Estimates from a network trained on simulations for real and hypothetical materials (not first-principles results)

With ML-HSE06 with spin-orbit coupling, we obtain for Cu₂CdSnTe₄ (I-42m) an estimated energy band gap of 0.5 eV.

Calculations on Mg₂GeS₄ (I-4) with ML-DD-r²SCANH with spin-orbit coupling yield an estimated energy band gap of 4.5 eV.

Calculations on Sr₃Ir₂O₉ (R-3c) with ML-G0W0 with spin-orbit coupling yield an estimated energy band gap of 2.3 eV.

With ML-HSE06, we obtain for SrLaAgS₃ (Cmcm) an estimated energy band gap of 2.8 eV.

With ML-HSE06, we obtain for GaSiSe (P-3m1) an estimated energy band gap of 1.5 eV.

With ML-HSE06+D3, we obtain for AgCuZnSnS₄ (I-4) an estimated energy band gap of 1.4 eV.

With ML-HSE06, we obtain for In₃AlP₄ (I-42m) an estimated energy band gap of 2.1 eV.

With ML-HSE06, we obtain for CdHgGeS₄ (P-62m) an estimated energy band gap of 2.2 eV.

Calculations on Ra₂Mn₂S₅ (C2) with ML-HSE06 yield an estimated energy band gap of 0.9 eV.

Calculations on Ta₂Ti₂Sn₂O₁₃ (Cmcm) with ML-HSE06 yield an estimated energy band gap of 3.5 eV.

With ML-HSEsol, we obtain for Ge2HgSnN2Se2 (C2) an estimated energy band gap of 0.8 eV.

With ML-HSE06, we obtain for Rb₃Ga₂P₃ (P2₁/m) an estimated energy band gap of 2.0 eV.

Calculations on In₂SrS₄ (C2/m) with ML-HSE06 yield an estimated energy band gap of 2.6 eV.

With ML-HSE06, we obtain for FrOCN (Ima2) an estimated energy band gap of 5.5 eV.

With ML-DD-RSH-CAM with spin-orbit coupling, we obtain for AuYS2 (R-3m) an estimated energy band gap of 3.4 eV.

With ML-HSE06, we obtain for Ge₁₁Ir₅O₃₂ (Pmm2) an estimated energy band gap of 0.6 eV.